Estimates for ideal, clean interfaces

[ML-r2SCAN+rVV10] anti-ThCr2Si2-type Gd2BiO2(001)/cubic NbN(100): work of interfacial separation = 2.05 J/m^2
[ML-r2SCAN+rVV10] orthorhombic SrSn(001)/cubic YNiBi(110) (remark: this method failed a lab check: work of separation): work of interfacial separation = 1.33 J/m^2
[ML-r2SCAN+rVV10] hexagonal V2AlC(0001)/B2 PrCd(111): work of interfacial separation = 2.8 J/m^2
[ML-r2SCAN+rVV10] Li(110) on OsO2(101) (rutile structure) (remark: this method has passed no lab check, and failed one on pairs that react): work of separation (WoS) = 2.86 J/m^2
[ML-r2SCAN+rVV10] cubic Hg3S2Cl2(100)/tetragonal Ba3In2O6(001): work of interfacial separation = 0.79 J/m^2
[ML-r2SCAN+rVV10] CsCl-type ErMg(110)/tetragonal Zr5Te4(100): work of interfacial separation = 1.47 J/m^2
[ML-r2SCAN+rVV10] Cd(0001) coating on VC(001) (rock salt structure) (remark: this method has passed no lab check, and failed one on pairs that react): work of separation (WoS) = 1.05 J/m^2
[ML-r2SCAN+rVV10] P-3m1 SiTe2(01-11) on R-3 CaPdF6(11-20) (remark: this method failed a lab check: work of separation): work of interfacial separation = 1.37 J/m^2